Approximate values from a learned model for known or invented materials.

Compound  Space group  Theory  Result
Na3Ag3As3P2O  P3m1  ML-r2SCAN meta-GGA  interband ε2 at 3 eV 7.9
Ca4MgBeCu4O10  P1  ML-r2SCAN meta-GGA  single-crystal elastic constant C11 228 GPa